Machine-learning estimates

Task: estimate the ML-r2SCAN+rVV10 result for non-crystalline zinc indium magnesium oxide (In/(Zn+In+Mg) = 0.19, Mg/(Zn+In+Mg) = 0.12) (remark: a learned potential made the glass).
Answer: ΔE_form -1.72 eV per atom

Task: estimate the ML-r2SCAN+rVV10 result for non-crystalline hafnium tantalum niobium oxide (Ta/(Hf+Ta+Nb) = 0.16, Nb/(Hf+Ta+Nb) = 0.14) (remark: a learned potential made the glass).
Answer: ΔE_form -3.49 eV per atom

Q: What does ML-r2SCAN+rVV10 give for non-crystalline P-N-H-Si (17 at.% N, 14 at.% H and 3 at.% Si, balance P, 2.294 g/cm3) (remark: a learned potential made the glass)?
A: The ΔE_form is -0.09 eV per atom.

Task: estimate the ML-r2SCAN+rVV10 result for amorphous In60Zn23Cr17 oxide (remark: a learned potential made the glass).
Answer: ΔE_form -1.89 eV per atom

Q: What does ML-r2SCAN+rVV10 give for non-crystalline aluminum hafnium lutetium oxide (Hf/(Al+Hf+Lu) = 0.21, Lu/(Al+Hf+Lu) = 0.13) (remark: a learned potential made the glass)?
A: The ΔE_form is -3.42 eV per atom.

Q: What does ML-r2SCAN+rVV10 give for amorphous Si79Ca21 oxynitride with 42% N (remark: a learned potential made the glass)?
A: The ΔE_form is -2.22 eV per atom.

Task: estimate the ML-r2SCAN+rVV10 result for non-crystalline AlZrWON (13.3 at.% Al, 11.5 at.% Zr, 11.2 at.% W, 39 at.% O and 25 at.% N) (remark: a learned potential made the glass).
Answer: ΔE_form -2.29 eV per atom

Task: estimate the ML-r2SCAN+rVV10 result for non-crystalline tantalum yttrium aluminum oxide (Ta0.79Y0.12Al0.09O2.29) (remark: a learned potential made the glass).
Answer: ΔE_form -3.14 eV per atom

Task: estimate the ML-r2SCAN+rVV10 result for amorphous Ge30P21Se49 (remark: a learned potential made the glass).
Answer: ΔE_form -0.08 eV per atom

Q: What does ML-r2SCAN+rVV10 give for amorphous Si68B21Al11 oxide (remark: a learned potential made the glass)?
A: The ΔE_form is -2.90 eV per atom.

Task: estimate the ML-r²SCAN result for a-Bi-Cu-Ir-Co (22 at.% Cu, 9 at.% Ir and 6 at.% Co, balance Bi) (remark: a learned potential made the glass).
Answer: ΔE_form 0.18 eV per atom

Task: estimate the ML-r2SCAN+rVV10 result for amorphous Ti51Te31Al18 oxide (remark: a learned potential made the glass).
Answer: ΔE_form -2.57 eV per atom

Q: What does ML-r2SCAN+rVV10 give for non-crystalline bismuth germanium gallium oxide (Bi0.84Ge0.13Ga0.03O1.565) (remark: a learned potential made the glass)?
A: The ΔE_form is -1.39 eV per atom.

Task: estimate the ML-r2SCAN+rVV10 result for non-crystalline silicon boron sodium oxide (B/(Si+B+Na) = 0.18, Na/(Si+B+Na) = 0.1) (remark: a learned potential made the glass).
Answer: ΔE_form -2.86 eV per atom

Q: What does ML-r2SCAN+rVV10 give for non-crystalline tin zinc zirconium oxide (Zn/(Sn+Zn+Zr) = 0.2, Zr/(Sn+Zn+Zr) = 0.15) (remark: a learned potential made the glass)?
A: The ΔE_form is -2.02 eV per atom.

Q: What does ML-r2SCAN+rVV10 give for non-crystalline Ga-As-Se-Sb (28 at.% As, 26 at.% Se and 5 at.% Sb, balance Ga) (remark: a learned potential made the glass)?
A: The ΔE_form is -0.31 eV per atom.

Task: estimate the ML-r2SCAN+rVV10 result for non-crystalline indium tellurium tin oxide (Te/(In+Te+Sn) = 0.35, Sn/(In+Te+Sn) = 0.18) (remark: a learned potential made the glass).
Answer: ΔE_form -1.62 eV per atom

Task: estimate the ML-r2SCAN+rVV10 result for amorphous La36Al26Hf22Sb16 oxide (remark: a learned potential made the glass).
Answer: ΔE_form -3.27 eV per atom

Q: What does ML-r2SCAN+rVV10 give for non-crystalline zinc germanium gallium oxide (Ge/(Zn+Ge+Ga) = 0.23, Ga/(Zn+Ge+Ga) = 0.12) (remark: a learned potential made the glass)?
A: The ΔE_form is -1.68 eV per atom.

Q: What does ML-r2SCAN+rVV10 give for non-crystalline Se-Ge-As-Te (26 at.% Ge, 13 at.% As and 12 at.% Te, balance Se) (remark: a learned potential made the glass)?
A: The ΔE_form is -0.10 eV per atom.

Q: What does ML-r²SCAN give for amorphous Ti61Al25B14 (remark: a learned potential made the glass)?
A: The ΔE_form is -0.23 eV per atom.

Task: estimate the ML-r2SCAN+rVV10 result for non-crystalline bismuth tantalum oxide (Ta/(Bi+Ta) = 0.37) (remark: a learned potential made the glass).
Answer: ΔE_form -2.13 eV per atom

Task: estimate the ML-r2SCAN+rVV10 result for amorphous Zr26Te58S16 (remark: a learned potential made the glass).
Answer: ΔE_form -0.61 eV per atom

Q: What does ML-r2SCAN+rVV10 give for non-crystalline titanium gallium oxide (Ga/(Ti+Ga) = 0.27) (remark: a learned potential made the glass)?
A: The ΔE_form is -2.99 eV per atom.